Estimates, from a fitted model

For each compound: ML-estimated lattice constant c [Å]; ML-estimated thermal conductivity [W/(cm K)]; ML-estimated melting point T_m [kelvins]; ML-estimated mean atomic volume [Å³]; ML-estimated formation enthalpy [eV/atom]
CaW0.16Mo0.84O4 (No. 88): 12.0, 0.034, 1719, 13.04, -2.69
AuRb5P2 (No. 194): 19.7, 0.0077, 949, 35.8, -0.44
P-62m Ti6Ge2Ag: 3.51, 0.10, 1750, 16.77, -0.44
Cu0.58In0.12Tl0.15Sn0.15 (No. 194): 12.8, 0.44, 830, 16.87, -0.02
I4/mmm Gd2Zr2Se2O5: 16.9, 0.026, 2194, 16.94, -3.31
P42/mnm SrHg2Se2: 10.0, 0.0071, 1098, 27.6, -0.92
Hf2C (No. 140): 7.4, 0.31, 2962, 16.11, -0.83
GeAg2F6 (No. 186): 7.3, 0.011, 675, 13.97, -2.01
CeCu2Si0.3Ge1.7 (No. 139): 10.6, 0.16, 1519, 17.43, -0.56
GaCdSiH (No. 156): 6.0, 0.049, 649, 17.70, -0.01
Hf2B (No. 140): 4.65, 0.29, 2412, 15.96, -0.56
Pd0.97Co0.03O2 (No. 136): 3.16, 0.25, 1345, 10.67, -0.42
CoCu3C6Sb6 (No. 162): 7.0, 0.048, 855, 19.03, 0.54
La2CN2O2 (No. 164): 9.4, 0.044, 1912, 16.21, -2.32
Cu9Mg3Ca2As7 (No. 174): 4.11, 0.060, 1260, 16.75, -0.46
P41 AgH10C6Cl: 8.3, 0.014, 381, 10.17, -0.04
Pd2Tb2Ge (No. 127): 3.66, 0.13, 1565, 20.3, -0.98
Bi10Ga5Br4 (No. 140): 13.0, 0.032, 543, 30.7, -0.32
P4mm CaYFeCu0.95Mn0.05O4.95: 8.1, 0.045, 1731, 11.68, -2.51
LuGe2 (No. 191): 5.6, 0.16, 1453, 19.48, -0.60
Bi2NiNd6 (No. 189): 4.62, 0.021, 1388, 29.4, -0.63
FeTmTeAs (No. 129): 9.0, 0.023, 1654, 21.7, -0.92
Pt5FeP (No. 123): 6.2, 0.12, 1507, 14.61, -0.33
R3 Eu4Ca3O9: 12.6, 0.035, 2235, 14.90, -3.37